| formula | method | unrelaxed separation energy per unit area [J/m^2] |
|---|---|---|
| ML WSi2N4 contacted by osmium(0001) | ML-r2SCAN+rVV10 | 0.45 |